These calculated values have been blurred a little, so none is exact

crystal	case	method	remark	binding energy of the complex (Sr_Hf⁰ + Fᵢ⁻ ⇌ (Sr_Hf–Fᵢ)⁻, energy released on pairing) [eV]
monoclinic hafnium(IV) oxide	interstitial fluorine neighboring hafnium-site strontium	approximate HSE	Sr_Hf–F_i(-1) can rearrange into a lower defect; the host may rearrange around Sr_Hf–F_i(-1); Sr_Hf–F_i can rearrange into a lower defect; the host may rearrange around Sr_Hf(0); F_i can rearrange into a lower defect	2.61